Learned estimates of DFT results for possibly hypothetical materials.

ML-hybrid DFT (HSE06) gives PdO2 (Fd-3m) a predicted band gap of 2.93 eV.

ML-r2SCAN+rVV10 predicts that K5Ir8Si8 (potassium iridium silicide) (I4/mmm, #139) has a shear modulus of 30.2 GPa.

ML-r2SCAN+rVV10 gives Pb(001) on V-ended V3Si(111) (A15 structure) (remark: this method failed a lab check) a work of separation of 2.09 J/m².

ML-r2SCAN+U predicts that AsCuF5 (C2/c, #15) has a shear modulus of 12.4 GPa.

ML-DFT (r2SCAN) gives NbZn6Cu5Au intermetallic (I-42m, #121) a plasma frequency of 3.79 eV.

ML-r2SCAN+rVV10 with HSE06 band edges predicts that Rh(111) in contact with BaWO4(001) (scheelite structure) has an electron barrier of 2.36 eV.

ML-DFT (r2SCAN) predicts that K2Cu4Sc4S9 (potassium copper scandium sulfide) (C2/m, #12) (remark: without LO-TO splitting) has a highest zone-center phonon of 365 cm⁻¹.

an ML model of the study of adsorption in HSE06+D4 (starting from r2SCAN's structures) predicts that a (001)-oriented surface of Ti2CoGe2 (titanium cobalt germanide) (C2/m, #12) has an adsorption energy of OH by HSE06+D4 of -1.14 eV.

ML-r2SCAN+U predicts that FeLi3O12S3 (R-3, #148) has a formation energy of -1.88 eV per atom.

ML-DFT (r2SCAN) gives AgAlIr2SeZn8(30-31) (P-6m2, #187) a surface energy of 0.93 J/m².

ML-r2SCAN with HSE06 band edges predicts that nitrogen substituting for selenium in F6SeSr (R-3m, #166) (remark: further charges may be stable) has a transition level above valence band (0/-1) of 2.14 eV.

ML-r2SCAN+rVV10 with HSE06 band edges gives F-43m AlP(110) on R-3m CuAlO2(01-12) a valence offset (film less substrate) of 0.46 eV.

ML-DFT (r2SCAN) gives the RhTe/4H-SiC(0001) interface an interface energy of 0.82 J/m².

ML-DFT (r2SCAN) gives Ti5Ge6Sb4 (Pmmm) (remark: without LO-TO splitting) a highest zone-center phonon of 284 cm⁻¹.

ML-DFT (r2SCAN) predicts that largely disordered Al3Cd on amorphous ZrO2 with 7 O/nm² between them (remark: a learned potential made the glass) has a unrelaxed work of separation of 3.69 J/m².

ML-DFT (r2SCAN) predicts that a dilute Ta impurity in Au has a heat of solution from its element of 0.41 eV.

ML-HSE06 + SOC gives Hg0.3125Mg0.6875S0.3125Se0.6875/In0.5Ga0.5P0.75Sb0.25 on In0.8125Al0.1875P(001) (remark: this method failed a lab check) an electron barrier from the first layer into the second of 0.28 eV.

ML-r2SCAN+rVV10 gives Ni(111) in contact with VB(111) (CrB structure) (remark: this method failed a lab check) a work of separation of 4.89 J/m².

ML-HSE06 + SOC gives In0.9375Ga0.0625As0.9375Sb0.0625/In0.0625Ga0.9375As on In0.5625Ga0.4375P(110) (remark: this method failed a lab check) a hole barrier from the first layer into the second of 0.48 eV.

ML-r2SCAN+rVV10 predicts that C23H29S4P (P1) has a formation energy of -0.05 eV per atom.

ML-HSE06 + SOC predicts that the AlGaP (Al content 31.25%)/GaAsP (P content 43.75%) interface on a (001) GaAs substrate (remark: this method failed a lab check) has a hole barrier from the first layer into the second of -0.35 eV.

ML-r2SCAN+rVV10 gives As3CsFrMg8Sb3 (R3, #146) a mean lattice thermal conductivity with one isotope of each element at 300 K by the Boltzmann equation in r2SCAN of 1.52 W/(m K).

ML-r2SCAN+rVV10 gives a-Ba10Sb23Te32Se35 (remark: a learned potential made the glass) a density of 5.44 g/cm³.

ML-DFT (r2SCAN) predicts that amorphous Fe76P17Ge7 (remark: a learned potential made the glass; the modulus is about 15% above a fully relaxed glass's) has a Young's modulus of 141 GPa.